Estimates, from a fitted model

compound | ML-estimated highest Γ-point phonon frequency [meV]
PdK4S3 | 43
CsK0.9Cl1.8F1.2 | 49
Ba2SrTeO6 | 92
Hf0.02Zr0.98SiO4 | 120
Ba3GeBr2 | 18
MgCeGe | 33
KCl0.54Br0.46 | 18
SnLi6Br8 | 29
Sr2Cr2H2O9 | 220
CrAsF6 | 83
TlRbBr4 | 25
In2Cs2Br6 | 24
Eu3Cr2Sn3O12 | 88
K2Na2IrO4 | 83
Sn3SbO5F | 93
AlRu12N2 | 59
Pr6Lu2CuSnO15 | 84
B6Sb | 130
H2Cr3GaO8 | 200
Hf2Ca11N10 | 81
Na2NiW2O8 | 110
AlTaZn2N4 | 110
Al7InO12 | 100
SrZrGe3O9 | 110